Estimated by a model fitted to DFT

When a Cl interstitial next to a H interstitial in monoclinic ZrO₂ [No. 14] is calculated with surrogate HSE06 (remark: shallow levels aren't counted), the double donor level (2+/+) above Ev is 2.21 eV.